Properties predicted by machine learning.

Crystal & Space group & Case & Theory & Remark & Transition level ε(+/0) measured from the VBM [eV] \\
\hline
MgGa$_{3}$SnP$_{5}$ & #20 & point defect $\mathrm{Va_{P}}$ & ML-DFT-HSE06 & further charges may be stable & 1.0 \\